Estimates, from a fitted model

For each compound: ML-estimated elastic stiffness constant C12 [gigapascals]; ML-estimated melting point [K]
Zn0.629Mn0.111Fe0.18Mg0.08Al2O4 (Fd-3m) = 171, 2049
Hf3Co29Si4Al10 = 122, 1648
intermetallic Cd0.8In0.2 = 40.2, 482
CsCaMgGeF9 = 32.6, 1073
ZnSe0.94Te0.06 = 52, 1703
intermetallic Fe0.52Ni0.48 = 113, 1681
Eu2SeCl4 = 22.0, 1047
AlH5Cd = 14.2, 465
Sr(PS3)2 (Pa-3) = 21.4, 1020
intermetallic MgAl2 = 43.1, 984
Te0.3Zr1.7NiP2 = 94, 1923
intermetallic Nb0.47Cr2.53 = 149, 1966
intermetallic CrCoRu = 163, 1635
intermetallic Ta0.55W0.45 = 185, 3119
sodium cadmium fluoride NaCdF3 = 39.3, 1107
Cd2Ge (Fm-3m) = 38.3, 719
Ni2Ge = 153, 1310
intermetallic Mn3.71Sn0.29 (P6_3/mmc) = 67, 1465
indium tin oxide In1.9Sn0.1O3.057 = 119, 1968
yttrium zirconium carbide Y0.05Zr0.95C0.94 = 98, 3520
intermetallic Mg2MnGa = 40.4, 1025
titanium phosphide Ti3P4 (P6_3/m) = 42.5, 1680
intermetallic Ni0.93Au0.07 = 138, 1601
manganese antimonide MnSb2 = 22.6, 991
zirconium yttrium sulfide Zr0.84Y0.16S1.909 (Fm-3m) = 36.6, 1653
Ti0.8Ta0.2C0.91 = 127, 3340
Ti0.61V0.39 = 100, 1595
Rb8Nb6S19 = 14.8, 1054
rubidium silver gadolinium bromide Rb2AgGdBr6 = 14.1, 884
intermetallic Ta0.16W0.84 = 199, 3368
In3AgHgSe6 = 31.6, 1134
potassium iron chloride K4Fe3Cl13 = 13.9, 694